Machine-learning estimates, not calculations

When IrO2(100) (P4_2/mnm) on RbCaF3(110) (Pm-3m) is calculated with ML-estimated r2SCAN+rVV10 (remark: this method failed a lab check: work of separation), the ideal work of separation (W_sep) is 1.52 J m-2. When Ti2O(01-11) (P-3m1) on SrCu2O2(100) (I4_1/amd) is calculated with ML-estimated r2SCAN+rVV10 (remark: this method failed a lab check: work of separation), the ideal work of separation (W_sep) is 1.85 J m-2. When La(111) bonded to BeAl2O4(101) is calculated with ML-estimated r2SCAN+rVV10 (remark: this method failed a lab check: a work of adhesion's change between two substrates), the separation work is 1.76 J m-2. We ran ML-estimated r2SCAN+rVV10 on Pm-3m VRh3(110) on Fd-3m YPt2(110) and found that its ideal work of separation (W_sep) is 4.71 J m-2. When P6/mmm ZrB2(10-11) on C2/m TaSb2(20-1) is calculated with ML-estimated r2SCAN+rVV10, the ideal work of separation (W_sep) is 1.96 J m-2. We ran ML-estimated r2SCAN+rVV10 on P63/mmc Cr2AlC(0001) on P213 CoSi(110) and found that its ideal work of separation (W_sep) is 4.26 J m-2. When CoGa3(111) (P4_2/mnm) on GaSb(111)A (F-43m) is calculated with ML-estimated r2SCAN+rVV10 (remark: this method failed a lab check: work of separation), the ideal work of separation (W_sep) is 1.47 J m-2. When GaSb(100) (F-43m) on Ca2PI(10-14) (R-3m) is calculated with ML-estimated r2SCAN+rVV10, the ideal work of separation (W_sep) is 0.95 J m-2. When Ra(100) (Im-3m) on FePt(100) (P4/mmm) is calculated with ML-estimated r2SCAN+rVV10, the ideal work of separation (W_sep) is 2.57 J m-2. We ran ML-estimated r2SCAN+rVV10 on Ti2O3(0001) (R-3c) on MgB2(10-11) (P6/mmm) and found that its ideal work of separation (W_sep) is 2.23 J m-2. We ran ML-estimated r2SCAN+rVV10 on Zr3AlN(010) (Cmcm) on MgPd(100) (Pm-3m) and found that its ideal work of separation (W_sep) is 4.22 J m-2. We ran ML-estimated r2SCAN+rVV10 on I4/mmm Pt2Si(100) on Fddd TiSi2(111) and found that its ideal work of separation (W_sep) is 2.9 J m-2.